Neural-network predictions for possibly hypothetical materials (not simulated directly).

[ML-DFT (r2SCAN)] KB4CN3 (space group Cmcm, #63), (001) face: γ_surf = 0.39 J m-2
[ML-HSEsol] Mg2Cd2TeSe3 (space group C2, #5): ion-clamped dielectric constant = 5.30
[ML-DFT (r2SCAN)] Cr4GaC2 (space group Cmcm, #63): formation energy = -0.01 eV atom⁻¹
[ML-r2SCAN on a learned potential's paths] RaTa2Te3O15 (space group P2_1/c, #14), radium vacancy migration, ion charge: 2, path: the easiest: diffusion barrier = 2.52 eV
[ML-r2SCAN+rVV10] NaCl (100) grown on Al2TiO5 (010) (remark: this method failed a lab check): separation work = 0.37 J m-2
[ML-r2SCAN+rVV10] amorphous Si74Ba16K10 oxide (remark: a learned potential made the glass): elastic modulus (E) = 50.8 GPa
[ML-DFT (r2SCAN)] Pd7B3 (space group P63mc): direction-averaged coefficient of linear thermal expansion (CLTE) at 300 K = 10.8 10⁻⁶/K
[ML-DFT (r2SCAN)] Mn3CuB4 (space group Pmmm, #47): intraband plasma frequency = 2.87 eV
[ML-r2SCAN+rVV10] Rh(111) on Mo2C(101) (ζ-Fe2N structure) (remark: this method failed a lab check): ideal work of separation (W_sep) = 4.47 J m-2
[ML-DFT (r2SCAN)] Cr2Co3Ir3 (space group Amm2): estimated bandgap energy = 0.00 eV
[ML-r2SCAN+rVV10] CuCl (110) grown on GaAs (100) (remark: this method failed a lab check): separation work = 0.78 J m-2
[ML-DFT (r2SCAN)] Y2Rh (space group Pnma, #62): direction-averaged coefficient of linear thermal expansion (CLTE) at 300 K = 10.7 10⁻⁶/K